Formula, Space group, Functional, Phonon-limited resistivity at 300 K [μΩ cm]
In2Sb2S, R-3m, ML-PBEsol, 52
B2Fe6Si, "I4/mcm, tetragonal", ML-r2SCAN, 33.6